A fitted model's guesses for known or invented materials:

Calculations on a-Sn18Ga7.8Si7.4Zn2.1O64.7 with ML-r2SCAN+rVV10 (remark: a learned potential made the glass) yield an E-modulus of 107 GPa.

With ML-r2SCAN+rVV10, we obtain for a-NiGeBH (atomic ratio Ni:Ge:B:H = 19:29:30:22, ρ = 1.775 g/cm³) (remark: a learned potential made the glass) an E-modulus of 74 GPa.

Calculations on amorphous Al69Ca21Ba10 oxynitride with 46% N with ML-r2SCAN+rVV10 (remark: a learned potential made the glass) yield an E-modulus of 125 GPa.

Calculations on a-Ta20.7Pb5.7Zr5.4O68.2 with ML-r2SCAN+rVV10 (remark: a learned potential made the glass) yield an E-modulus of 79 GPa.

Calculations on amorphous Co78P13Nb9 with ML-r2SCAN meta-GGA (remark: a learned potential made the glass; the modulus is about 15% above a fully relaxed glass's) yield an E-modulus of 163 GPa.

With ML-r2SCAN+rVV10, we obtain for a-SiB1.909N1.636 (ρ = 2.360 g/cm³) (remark: a learned potential made the glass) an E-modulus of 172 GPa.

Calculations on amorphous Ca42Si38B20 oxynitride with 39% N with ML-r2SCAN+rVV10 (remark: a learned potential made the glass) yield an E-modulus of 86 GPa.

With ML-r2SCAN+rVV10, we obtain for amorphous Al63Cu37 oxide (remark: a learned potential made the glass) an E-modulus of 127 GPa.

Calculations on a-K22.4P12.7Al8.8O56.1 with ML-r2SCAN+rVV10 (remark: a learned potential made the glass) yield an E-modulus of 33.1 GPa.

Calculations on a-Ge21Hf8.7Si3.7O66.7 with ML-r2SCAN+rVV10 (remark: a learned potential made the glass) yield an E-modulus of 67 GPa.

With ML-r2SCAN+rVV10, we obtain for amorphous Zn69Al31 oxide (remark: a learned potential made the glass) an E-modulus of 99 GPa.

With ML-r2SCAN+rVV10, we obtain for amorphous Si73B27 oxynitride with 66% N (remark: a learned potential made the glass) an E-modulus of 173 GPa.

With ML-r2SCAN+rVV10, we obtain for a-ZrSiS (atomic ratio Zr:Si:S = 41:51:8, ρ = 2.327 g/cm³) (remark: a learned potential made the glass) an E-modulus of 125 GPa.

With ML-r2SCAN+rVV10, we obtain for a-AsTeSe (atomic ratio As:Te:Se = 27:32:41) (remark: a learned potential made the glass) an E-modulus of 16.3 GPa.

With ML-r2SCAN+rVV10, we obtain for a-In25.6Al9.6Ga4.8O60 (remark: a learned potential made the glass) an E-modulus of 114 GPa.

Calculations on a-GeSiSbTe (atomic ratio Ge:Si:Sb:Te = 9:7:49:35) with ML-r2SCAN+rVV10 (remark: a learned potential made the glass) yield an E-modulus of 26.3 GPa.

With ML-r2SCAN+rVV10, we obtain for amorphous In55Sn18Zn13Ga14 oxide (remark: a learned potential made the glass) an E-modulus of 112 GPa.

With ML-r2SCAN+rVV10, we obtain for a-In13.7Ti8.8Ge8Zn7.6O61.8 (remark: a learned potential made the glass) an E-modulus of 100 GPa.

With ML-r2SCAN+rVV10, we obtain for a-Mg52.6O37N10.4 (remark: a learned potential made the glass) an E-modulus of 116 GPa.

Calculations on amorphous Sb43Si23Se34 with ML-r2SCAN+rVV10 (remark: a learned potential made the glass) yield an E-modulus of 26.4 GPa.

With ML-r2SCAN+rVV10, we obtain for amorphous Mg40Ta25Y20Sc15 oxide (remark: a learned potential made the glass) an E-modulus of 121 GPa.

Calculations on amorphous CoFeB alloy (atomic ratio Co:Fe:B = 76:19:5) with ML-r2SCAN meta-GGA (remark: a learned potential made the glass; the modulus is about 15% above a fully relaxed glass's) yield an E-modulus of 156 GPa.

Calculations on a-Hf27.9B6.5O65.6 with ML-r2SCAN+rVV10 (remark: a learned potential made the glass) yield an E-modulus of 137 GPa.

With ML-r2SCAN+rVV10, we obtain for a-Sn20In10.5Si3.2Hf1.4O64.9 (remark: a learned potential made the glass) an E-modulus of 117 GPa.

Calculations on a-Sr14.7Y10.5Si10.5Ba6.3O57.9 with ML-r2SCAN+rVV10 (remark: a learned potential made the glass) yield an E-modulus of 65 GPa.

With ML-r2SCAN+rVV10, we obtain for a-Si22.3Al15.5O51N11.2 (remark: a learned potential made the glass) an E-modulus of 121 GPa.

Calculations on a-Ti31.5Pb6.9O45N16.6 with ML-r2SCAN+rVV10 (remark: a learned potential made the glass) yield an E-modulus of 115 GPa.

Calculations on amorphous Mo43Cu32Au25 with ML-r2SCAN meta-GGA (remark: a learned potential made the glass; the modulus is about 15% above a fully relaxed glass's) yield an E-modulus of 111 GPa.

With ML-r2SCAN+rVV10, we obtain for a-In13.5Sn11.5Zn8.2Mg7.8O59.1 (remark: a learned potential made the glass) an E-modulus of 115 GPa.

Calculations on amorphous Si88Ni12 at 2.381 g/cm³ with ML-r2SCAN+rVV10 (remark: a learned potential made the glass) yield an E-modulus of 118 GPa.

With ML-r2SCAN+rVV10, we obtain for amorphous aluminum calcium lanthanum oxide (Al0.62Ca0.35La0.03O1.325) (remark: a learned potential made the glass) an E-modulus of 100 GPa.

Calculations on a-In24.4Si9.2Al4.6O61.8 with ML-r2SCAN+rVV10 (remark: a learned potential made the glass) yield an E-modulus of 99 GPa.